Estimated by a model fitted to DFT

Formula; Functional; Remark; Result
F-43m ZrCoBi (110)/Pnma SnS (100); surrogate r2SCAN+rVV10; -; separation work 1.09 J/m²
Pmmn Cu3Al (100)/Im-3m Cs (111); surrogate r2SCAN+rVV10; -; separation work 0.83 J/m²
Pnnm RuSb2 (101)/Fm-3m PbS (100); surrogate r2SCAN+rVV10; -; separation work 0.9 J/m²
Fd-3m NdMg2(111) on P6/mmm YSi2(10-11); surrogate r2SCAN+rVV10; -; separation work 2.04 J/m²
Fm-3m Ir (100)/Pm-3m ScPt3 (111); surrogate r2SCAN+rVV10; -; separation work 4.64 J/m²
Cmcm YSi (001)/R-3m SrCN2 (01-12); surrogate r2SCAN+rVV10; this method failed a lab check: work of separation; separation work 1.1 J/m²
Imm2 Cu2GeTe3 (010)/P4/mmm CoPt (101); surrogate r2SCAN+rVV10; -; separation work 1.64 J/m²
Fd-3m LuIr2(110) on Pnma Cr3C2(001); surrogate r2SCAN+rVV10; -; separation work 4.67 J/m²
Pnma Co2Si (100)/Pmmn CuTe (001); surrogate r2SCAN+rVV10; -; separation work 2.14 J/m²
P4_2/mnm TaO2 (100)/I4_1/amd LuPO4 (110); surrogate r2SCAN+rVV10; this method failed a lab check: work of separation; separation work 2.09 J/m²
Fddd TiGe2(111) on P6/mmm VB2(10-12); surrogate r2SCAN+rVV10; -; separation work 3.16 J/m²
Cmc2_1 Si2N2O (110)/P2_1 HfZrO4 (001) [ferroelectric hafnia (100)]; surrogate r2SCAN+rVV10; -; separation work 2.71 J/m²
P6_3/mmc La (0001)/C2/m Ni3Sn4 (100); surrogate r2SCAN+rVV10; -; separation work 2.97 J/m²
Fm-3m ErAs (100)/P6_3mc MoN (10-10); surrogate r2SCAN+rVV10; -; separation work 2.1 J/m²
Fm-3m Al (110)/R-3m Sb (01-15); surrogate r2SCAN+rVV10; -; separation work 0.91 J/m²
Pm-3n Nb3Ge(111) on R-3 SbI3(0001); surrogate r2SCAN+rVV10; this method failed a lab check: work of separation; separation work 1.63 J/m²
Fm-3m Al(110) on Pnma NdRhO3(001); surrogate r2SCAN+rVV10; this method failed a lab check: work of separation; separation work 3.42 J/m²
P4/mbm Nb3B2 (100)/I4_1/amd ScVO4 (100); surrogate r2SCAN+rVV10; this method failed a lab check: work of separation; separation work 2.53 J/m²
CuZn(110) on RuSi(110) (caesium chloride structure); surrogate r2SCAN+rVV10; this method has passed no lab check, and failed one on pairs that react; ideal work of separation (W_sep) 3.05 J/m²
Pmmn RuB2 (001)/Fd-3m Si (110); surrogate r2SCAN+rVV10; this method failed a lab check: work of separation; separation work 3.23 J/m²
Ru (0001)/WSi2 (001) (molybdenum disilicide type); surrogate r2SCAN+rVV10; this method has passed no lab check, and failed one on pairs that react; ideal work of separation (W_sep) 4.63 J/m²
Fm-3m TiN (100)/I4_1/amd WB (112); surrogate r2SCAN+rVV10; -; separation work 2.91 J/m²
P21/m HfSe3(001) on F-43m AlP(100); surrogate r2SCAN+rVV10; -; separation work 0.38 J/m²
Pm-3m ZrIr3 (111)/P6_3/mmc V2AlC (0001); surrogate r2SCAN+rVV10; -; separation work 6.35 J/m²
I4_1md TaAs (001)/Pm-3n Nb3Sn (110); surrogate r2SCAN+rVV10; -; separation work 4.73 J/m²
I4/mmm HfH2 (112)/I-42m V3S (110); surrogate r2SCAN+rVV10; -; separation work 3.02 J/m²
P6/mmm LaGa2 (10-12)/I4/mmm BaO2 (001); surrogate r2SCAN+rVV10; this method failed a lab check: work of separation; separation work 1.72 J/m²
Im-3m W (110)/Fm-3m Co2MnSi (110); surrogate r2SCAN+rVV10; -; separation work 5.23 J/m²
R-3c Zr3O (0001)/P6_3/mmc Ta2AlC (0001); surrogate r2SCAN+rVV10; -; separation work 4.78 J/m²
Fm-3m Rh (111)/P6_3/mmc Zr3Al3C5 (0001); surrogate r2SCAN+rVV10; -; separation work 4.2 J/m²
Fm-3m NbN(100) on P43212 ZnP2(001); surrogate r2SCAN+rVV10; this method failed a lab check: work of separation; separation work 1 J/m²
Fm-3m Ag (110)/Fm-3m YH2 (110); surrogate r2SCAN+rVV10; -; separation work 1.64 J/m²